# Values estimated by a neural network for materials that may not exist

When iron trifluoride(001) (space group Cmcm, #63) (from the bulk band edges) is calculated with ML-HSE, the valence band maximum below the vacuum level is 11.85 eV.
When the (10-2) surface of NaZnAlN2 (space group P21/c) (from the bulk band edges) is calculated with ML-HSE, the valence band maximum below the vacuum level is 3.91 eV.
When SrSmInSeS3(001) (space group Pnma, #62) (from the bulk band edges) is calculated with ML-HSE (remark: 4f levels left out), the valence band maximum below the vacuum level is 6.39 eV.
We ran ML-r2SCAN+U on Mg5CoO6(111) (space group C2/m, #12) (from the bulk band edges) and found that its valence band maximum below the vacuum level is 4.85 eV.
We ran ML-HSE on the (100) surface of Ag2GeTeS2 (space group Cm) (from the bulk band edges) and found that its valence band maximum below the vacuum level is 5.50 eV.
We ran ML-HSE on C17H18O4(010) (space group Cc, #9) (from the bulk band edges) and found that its valence band maximum below the vacuum level is 5.93 eV.
We ran ML-r²SCAN on aluminium tantalate(001) (space group P42/mcm, #132) (from the bulk band edges) and found that its valence band maximum below the vacuum level is 6.96 eV.
When Ag3PF12(110) (space group P-1, #2) (from the bulk band edges) is calculated with ML-HSE, the valence band maximum below the vacuum level is 9.51 eV.
We ran ML-r²SCAN on the (110) surface of BaBi2Nb2O9 (space group Cmc21) (from the bulk band edges) and found that its valence band maximum below the vacuum level is 6.50 eV.
We ran ML-r²SCAN on YbInO3(110) (space group Pnma, #62) (from the bulk band edges) and found that its valence band maximum below the vacuum level is 5.72 eV.
When Yb3SbO7(101) (space group Cmcm, #63) (from the bulk band edges) is calculated with ML-HSE, the valence band maximum below the vacuum level is 7.26 eV.
We ran ML-HSE on the (210) surface of TlUO3Cl (space group P21/m) (from the bulk band edges) and found that its valence band maximum below the vacuum level is 7.52 eV.
We ran ML-HSE on LiAc3Ti2O9(01-11) (space group P-3m1, #164) (from the bulk band edges) and found that its valence band maximum below the vacuum level is 6.19 eV.
We ran ML-HSE on CH7N7O4(100) (space group Pc, #7) (from the bulk band edges) and found that its valence band maximum below the vacuum level is 7.38 eV.
When silver aluminum oxide(11-20) (space group R-3m, #166) (from the bulk band edges) is calculated with ML-HSE, the valence band maximum below the vacuum level is 5.82 eV.
We ran ML-r2SCAN+rVV10 on C8H12Cl2N6O4(001) (space group P212121, #19) (from the bulk band edges) and found that its valence band maximum below the vacuum level is 6.51 eV.
We ran ML-HSE on AgTl2SbTe2(001) (space group I-4m2, #119) (from the bulk band edges) and found that its valence band maximum below the vacuum level is 4.21 eV.
We ran ML-HSE on Bi2SF4(201) (space group P42/mnm, #136) (from the bulk band edges) and found that its valence band maximum below the vacuum level is 6.29 eV.
When SZO(100) (space group I4/mcm, #140) (from the bulk band edges) is calculated with ML-r²SCAN, the valence band maximum below the vacuum level is 6.39 eV.
We ran ML-r2SCAN+U on Sr2NiO(AsO4)2(010) (space group Cc, #9) (from the bulk band edges) and found that its valence band maximum below the vacuum level is 6.88 eV.
We ran ML-r2SCAN+rVV10 on Sr4MgTe5(001) (space group I4/mmm, #139) (from the bulk band edges) and found that its valence band maximum below the vacuum level is 4.67 eV.
When YAuSn(100) (space group F-43m, #216) (from the bulk band edges) is calculated with ML-r²SCAN, the valence band maximum below the vacuum level is 3.82 eV.
When germanium(011) (space group Cmcm, #63) (from the bulk band edges) is calculated with ML-HSE, the valence band maximum below the vacuum level is 4.87 eV.
We ran ML-HSE on yttrium oxysulfate(20-1) (space group C2/c, #15) (from the bulk band edges) and found that its valence band maximum below the vacuum level is 7.96 eV.